Compound & Space group & Case & Theory & Remark & Result \\
\hline
a-Co$_{44}$Al$_{41}$C$_{4}$H$_{11}$ (2.497 g/cm3) & - & - & ML-r2SCAN+rVV10 & a learned potential made the glass & formation energy 0.04 eV/atom \\
amorphous 74HfO$_{2}$·24WO$_{3}$·2SrO & - & - & ML-r²SCAN & a learned potential made the glass & static dielectric constant 16.0 \\
rhombohedral MgInGaO$_{4}$ & R3m & - & ML-r2SCANh & - & static permittivity 9.2 \\
Sr2LaAl12Pd18 & Fm-3m & - & ML-r2SCAN+rVV10 & - & energy of formation -0.84 eV/atom \\
ScTiCN & Pm & - & ML-r²SCAN & - & shear modulus 167 GPa \\
trigonal Y$_{3}$Pt$_{2}$Sn$_{4}$ & P3m1 & - & ML-r²SCAN & - & plasma frequency 2.77 eV \\
PtSb(10-10)/SrNb$_{4}$O$_{6}$(001) interface & - & - & ML-r2SCAN+rVV10 & this method failed a lab check & work of separation 1.04 J/m² \\
tetragonal WGe$_{2}$ & I4/mmm & (100)-oriented surface & ML-r²SCAN & - & work function 4.54 eV \\
triclinic In$_{31}$HfTe$_{16}$S$_{32}$ & P1 & (1-10)-oriented surface & ML-r²SCAN & - & surface energy 0.37 J/m2 \\
Sr24Ti7SiO40 & I-4m2 & - & ML-HSE & - & predicted band gap 4.26 eV \\
hexagonal YMg$_{2}$Ga$_{6}$ & P6/mmm & - & ML-r2SCAN, quasi-harmonic to first order & - & mean linear thermal expansion at 300 K by r2SCAN 20.0 10⁻⁶/K \\
amorphous SiO$_{2}$–HfO$_{2}$ dielectric stack whose phosphorus oxide interlayer contains 3.6×10¹⁴ cations per square centimetre & - & - & ML-r²SCAN & a learned potential made the glass; this method failed a lab check; the HfO2 is largely crystalline & threshold shift -0.478 V \\
amorphous Al61S39 oxynitride with 40% N & - & - & ML-r²SCAN & a learned potential made the glass & formation energy -2.05 eV/atom \\
F-43m ZnTe(110) on R-3m CdCN2(01-12) & - & - & ML-r2SCAN+rVV10 with HSE06 band edges & - & valence offset (film less substrate) 0.96 eV \\
GaP(110)/MgF$_{2}$(100) interface & - & - & ML-r2SCAN+rVV10 & this method failed a lab check & work of separation 0.40 J/m² \\
tetragonal Au$_{2}$Ir & I4/mmm & - & ML-r²SCAN & - & predicted band gap 0.00 eV \\